Throughout this document, values are a machine-learned model's estimates of what the named functional would produce, not calculations or measurements. Some random noise has been added.

The estimated r²SCAN value of the segregation energy (energy change on moving the dopant from inside the semiconductor to its most stable interface site) for the Ni_i defect at the junction of Hf2Cu and Si(110) (remark: an idealized interface) is about -1.14 eV.
The predicted interfacial dopant segregation energy for one nitrogen atom in an interstitial position located at the Ge(001)/Hf3Rh5 boundary (remark: an idealized interface), using estimated r²SCAN, is about -2.52 eV.
Entry for one chlorine atom in an interstitial position sitting between the Ti5Si3 film and the SiGe(001) surface (remark: an idealized interface): estimated r²SCAN best-site segregation energy (interface minus semiconductor interior) = -3.31 eV.
Entry for an interstitial iron atom at the interface of BaSi (relaxed from COD 2311051) on Si(001) (remark: an idealized interface): estimated r²SCAN segregation energy (dopant energy at the best interface site minus that inside the semiconductor) = about -1.7 eV.
Entry for one lithium atom in an interstitial position attached to a vacant site bordered by three Bi in substitutional positions in Ge (germanium): estimated HSE06 incremental binding energy (separate cluster and interstitial minus the combined complex, all neutral) = 0.82 eV.
Evaluating the pair binding energy (neutral defects, isolated defects minus complex) for the W–F complex (W_i–F_C) in 4H-SiC (P6_3mc) with estimated HSE06 gives about 3.43 eV.
In estimated r²SCAN, the segregation energy (minimum dopant energy over interface sites minus its energy within the semiconductor) associated with a single carbon atom replacing Si located at the Si(111)/WB2 boundary (remark: an idealized interface) is about -1.1 eV.
As for the NiAl(110)/ZrC(001) (rock salt structure) junction incorporating 7.5 atoms of sulfur per square nanometre (remark: not checked against measurements), the work of separation with estimated r²SCAN comes out at 0.2 J m-2.
Entry for the $\mathrm{Cd_{Al}}$–$\mathrm{V_{Al}}$ center in alpha-Al$_2$O$_3$: estimated HSE06 complex binding energy (> 0 is attractive) for neutral defects = -0.52 eV.
In this work, the pair binding energy for neutral defects (positive means attraction) for a defect pair of a Sr atom occupying a Ca lattice site and a C atom occupying a F lattice site in cubic calcium difluoride at the estimated HSE06 level is -0.2 eV.
Within the estimated HSE06 approximation, the binding energy E_b (> 0 is attractive) for neutral defects for a Hf–In defect pair (Hf_Si–In_Si) in diamond cubic elemental silicon (Fd-3m, No. 227) takes the value about 0.9 eV.
For the separation energy per unit area (after relaxation, impurity kept on the side that minimizes the energy) of Ga(010) in contact with WSi-terminated W5Si3(110) (W5Si3 structure) across an interface containing phosphorus at an areal density of 4.0 nm^-2 (remark: not checked against measurements), estimated r²SCAN yields about 1.7 J m-2.
